Surrogate-model predictions

monoclinic HfO2, complex of a vacancy on the O site and an extra, interstitial Co atom by ML-predicted HSE06 (remark: shallow levels aren't counted) → thermodynamic -2/-3 level above the valence band 5.63 eV
hafnon (HfSiO4), substitutional Be on the Hf site as a nearest neighbour of one Na atom in place of a host Si atom by estimated HSE06 (remark: shallow levels aren't counted) → -4/-5 level relative to the VBM 3.75 eV